We used a machine-learned model to estimate what the named method would give for every value below; these are not calculations or measurements. Some random noise has been added.

Surrogate r2SCAN puts the dopant segregation energy (best interface site relative to the semiconductor interior, negative if the interface is preferred) for an interstitial carbon atom at the boundary between Si(100) and a film of amorphous B₀.₉Hf₀.₁O₁.₅₅ (remark: an idealized interface; a learned potential made the glass) at -1.2 eV.
For a system consisting of one aluminum atom in an interstitial position at the SiGe(100) face beneath a layer of LaGe (remark: an idealized interface), the surrogate r2SCAN best-site segregation energy is -3.6 eV.
Entry for an overlayer of Au(111) on TiO2-terminated cubic perovskite-type SrTiO₃(001) with fluorine at a coverage of 3/4 ML at the buried interface (remark: not checked against measurements): surrogate r2SCAN relaxed interfacial work of separation = 1.2 J/m2.
Method: surrogate r2SCAN; property: interface segregation energy (referenced to the dopant inside the semiconductor, negative if the best interface site attracts it); structure: an interstitial cobalt atom at the plane of contact between HfN and Si(100) (remark: an idealized interface); value: about -2.0 eV.
In the case of the Te(O)–Pt(In) pair in GaInO4Zn (P2/m, monoclinic, an ordered alloy), the association energy for neutral pair from neutral constituents (> 0 is attractive) from surrogate HSE06 is 0.94 eV.
We consider a vanadium-on-In substitution neighboring a Bi-on-P substitution in zincblende InP, for which the surrogate HSE06 pairing energy (positive = bound) for neutral defects is 0.6 eV.
For the copper interstitial sitting between the V₂C film and the Si(100) surface (remark: an idealized interface), surrogate r2SCAN gives the segregation energy (negative when the best interface site is more stable than a site inside the semiconductor) as about -1.8 eV.
With surrogate HSE06, the overall binding energy for a dopant-vacancy complex of composition BZn2V in Ge (remark: all defects neutral) is about 2.19 eV.
Turning to Mn at the Si position complexed with F at the C position (Mn<sub>Si</sub>–F<sub>C</sub>) in zinc blende silicon carbide, the surrogate HSE06 E<sub>bind</sub> for neutral pair from neutral constituents (energy cost of separating the pair) amounts to about 1.89 eV.
The surrogate r²SCAN+rVV10 prediction for the separation energy per unit area (after relaxation, impurity kept on the side that minimizes the energy) of Sn(100) in contact with rock salt-type SrO(110) across an interface containing sulfur at a dose of 1.1e15 cm^-2 (remark: this method failed a lab check: a work of adhesion's change between two substrates) is 0.9 J/m2.
In the surrogate HSE06 description of a vacancy of Al next to Y on Al's site in theta-Al2O3 (C2/m), the pairing energy (neutral defects, isolated defects minus complex) is 1.69 eV.
The short answer is that the surrogate HSE06 complex binding energy (neutral defects, energy released on pairing) for C on Ge's site next to Re on Ge's site in diamond-cubic Ge (Fd-3m) is 0.8 eV.
As for a pair made of titanium-site scandium and oxygen-site antimony in rutile (TiO2), the binding energy E_b for neutral pair from neutral constituents (positive = bound) with surrogate HSE06 comes out at 2.18 eV.
This section concerns a Cl interstitial complexed with Cr replacing W (Cl(i)–Cr(W)) in 2H-Se2W, whose binding energy (positive if they attract) (between neutral defects) in surrogate HSE06 is 0.4 eV.
The surrogate HSE06 prediction for the binding energy (positive if they attract) (between neutral defects) of the complex formed by an Al-on-Ge substitution and a Se-on-O substitution in α-quartz GeO₂ (P3₁21, #152) is about 0.56 eV.
As for the S interstitial adjacent to Br on the O site (Sᵢ–Br_O) in m-HfO₂, the E_bind for neutral defects (energy cost of separating the pair) with surrogate HSE06 comes out at about 3.1 eV.
